H26C20NO6F3 (space group P41) by ML-r²SCAN+rVV10 → electron effective mass 14.7 mₑ
FrSiF5 (space group Pc) by ML-r2SCAN → electron effective mass 0.50 mₑ
LaTb2BSe6 (space group Pna21) by ML-r2SCAN → electron effective mass 1.42 mₑ
Hf3Sc4Ga4SnO20 (space group P-1) by ML-r2SCAN → electron effective mass 0.65 mₑ
YMnW2O8 (space group P2) by ML-r²SCAN+U → electron effective mass 5.6 mₑ
Li2Ba5W3O15 (space group P63mc) by ML-r²SCAN+rVV10 → electron effective mass 2.32 mₑ
MgBeSiGeAs4 (space group P-1) by ML-HSE06 + spin-orbit coupling → electron effective mass 0.37 mₑ
Tl4MnP2N8 (space group P2/c) by ML-r²SCAN+rVV10 → electron effective mass 0.68 mₑ
Cu2TiO5 (space group Pnnm) by ML-r2SCAN → electron effective mass 2.11 mₑ
SrAu2F8 (space group P4/mcc) by ML-r2SCAN → electron effective mass 2.54 mₑ
C21H21OP (space group R3) by ML-r²SCAN+rVV10 → electron effective mass 5.6 mₑ
Nb2TeO8 (space group P1) by ML-r2SCAN → electron effective mass 0.91 mₑ
La2YCuS5 (space group Pnma) by ML-r2SCAN → electron effective mass 0.76 mₑ
KTlGa2I4 (space group P2/m) by ML-r²SCAN+rVV10 → electron effective mass 0.33 mₑ
Nb12V7Ni2AsS7O22 (space group P-1) by ML-r²SCAN+U → electron effective mass 6.7 mₑ
CeSrV2O8 (space group I-4m2) by ML-r2SCAN → electron effective mass 41 mₑ
C14H20N4Cl (space group P21) by ML-r²SCAN+rVV10 → electron effective mass 8.8 mₑ
Ba3Ge4Se (space group I4/mcm) by ML-r²SCAN+rVV10 → electron effective mass 0.57 mₑ
MgNiFeGaO5 (space group Cm) by ML-r²SCAN+U → electron effective mass 7.4 mₑ
Cu3AgH8Br12Cl4 (space group P4mm) by ML-r²SCAN+rVV10 → electron effective mass 6.2 mₑ
Sn2N3H (space group Cmc21) by ML-r2SCAN → electron effective mass 0.212 mₑ
CsYGeBr6 (space group P312) by ML-r²SCAN+rVV10 → electron effective mass 3.0 mₑ
CaNdAl3O7 (space group Cmm2) by ML-r2SCAN → electron effective mass 0.48 mₑ
Li2MoCl6 (space group R3c) by ML-r²SCAN+U+rVV10 → electron effective mass 4.1 mₑ